Meanwhile, the ML-estimated stiffness coefficient C33 of RuY₂ is 97 GPa.